Estimates, from a fitted model

For each compound: ML-estimated E_g [eV]; ML-estimated Debye temperature [kelvin]; ML-estimated Hill shear modulus [gigapascals]
InP0.95Sb0.05 | 1.2 290 32.7
Nd2EuZnS5 | 1.9 270 33.2
Zn0.25Cu0.75Lu2O4 (zinc copper lutetium oxide) | 2.4 370 65
ZrRb(PSe4)2 | 1.8 160 9.4
Sm0.08Gd2.92Ge3O10.5 (C2/m, no. 12) | 5.3 390 50.1
Zn6S5Br2 | 2.9 260 21.9
CaZn2Co2Ge2As6 | 0.63 300 37.9
AlZn2AgS4 | 3.2 310 27.5
TlSb(PSe3)2 | 1.7 160 11.1
Cs0.95Rb0.05InTe2 | 2.1 120 7.9
Ta2Pd3S8 | 1.2 210 19.2
BiAg6BrO5 | 1.5 170 15.9
In0.03Ga0.97P (indium gallium phosphide) | 2.3 430 53
K2Cu2O3 (potassium copper oxide) | 1.3 290 20.5
Na2TiZn2Se5 (sodium titanium zinc selenide) | 1.4 210 15.6
SnBi0.6Sb1.4Te4 | 0.28 160 18.7